Machine-learning estimates, not calculations

ML-HSE06 predicts that the Al_Zr-Be_i pair in baddeleyite (ZrO2) has a stabilization energy of the pair in Al_Zr(-1) + Be_i(0) → Al_Zr–Be_i(-1) of 0.76 eV.
surrogate HSE06 gives Cu at a Ti site paired with Ga substituting for Ti in rutile TiO2 a stabilization energy of the pair in Cu_Ti(+1) + Ga_Ti(+1) → Cu_Ti–Ga_Ti(+2) of 0.46 eV.
estimated HSE06 predicts that As on the Se sublattice next to N occupying one Se site in bulk 2H-WSe2 has a binding energy (positive if they attract) (As_Se(-1) + N_Se(-1) → As_Se–N_Se(-2)) of -0.22 eV.
ML-HSE06 predicts that silver substituting for silicon next to boron on the silicon site in 4H-SiC (space group P63mc) has a binding energy (positive if they attract) (Ag_Si(0) + B_Si(0) → Ag_Si–B_Si(0)) of 0.97 eV.
ML-predicted HSE06 predicts that interstitial Mn immediately neighbouring substitutional S on the Si site in diamond cubic Si (space group Fd-3m) has a binding energy associated with S_Si(0) + Mn_i(0) → S_Si–Mn_i(0) of 1.5 eV.
estimated HSE06 gives the Sr_Y-Ni_i complex in bixbyite Y2O3 a complex binding energy, Sr_Y(-1) + Ni_i(0) → Sr_Y–Ni_i(-1) of 0.17 eV.
surrogate HSE06 gives a Co atom at an interstitial site beside N replacing an O atom in α-Al2O3 (space group R-3c) a binding energy of the +1 complex of 1.91 eV.
estimated HSE06 gives the 1NN complex of substitutional Sr on the Hf site with the Se-on-O substitution in ferroelectric orthorhombic HfO2 an energy gain upon Se_O(+2) + Sr_Hf(-2) → Se_O–Sr_Hf(0) of 1.41 eV.
surrogate HSE06 gives a complex of Ag substituting for Si and Sb replacing a Si atom in zinc-blende SiGe (space group F-43m) (an ordered alloy) a pair binding energy (Ag_Si(-1) + Sb_Si(+1) → Ag_Si–Sb_Si(0)) of 0.3 eV.
ML-predicted HSE06 predicts that S on the O sublattice immediately neighbouring one H atom in an interstitial position in quartz-type GeO2 has a binding energy (positive if they attract) (between neutral defects) of 0.13 eV.
ML-estimated HSE06 gives the first-neighbour pair formed by the In_Si substitutional defect and one Be atom in an interstitial position in orthorhombic Si2N2O a fixed-charge binding energy for In_Si(-1) + Be_i(0) → In_Si–Be_i(-1) of 0.52 eV.
ML-estimated HSE06 gives the 1NN complex of Hf substituting for Al with a single Fe atom replacing Al in wurtzite AlN a binding energy (Fermi level at the conduction band's bottom) of 0.57 eV.
ML-estimated HSE06 predicts that the nearest-neighbour configuration of a single H interstitial and P substituting for Si in alpha-quartz SiO2 (space group P3221) has a binding energy (positive if they attract) (P_Si(+1) + H_i(+1) → P_Si–H_i(+2)) of -1.18 eV.
ML-HSE06 predicts that N at an O site next to an extra, interstitial C atom in cassiterite (SnO2) has a stabilization energy of the pair in N_O(0) + C_i(+3) → N_O–C_i(+3) of 2.92 eV.
estimated HSE06 predicts that a complex of substitutional As on the Si sublattice and a Hf atom occupying a Si site in β-Si3N4 has a complex binding energy for total charge -2 of 0.49 eV.
surrogate HSE06 predicts that Ge on Ga's site next to interstitial Ga in monoclinic Ga2O3 has a binding energy (positive if they attract) (Ge_Ga(+1) + Ga_i(+3) → Ge_Ga–Ga_i(+4)) of -1.07 eV.